Approximate values from a learned model for known or invented materials:

trigonal Cl6CsInSe (space group P312, #149) by ML-HSE06 → predicted band gap 3.88 eV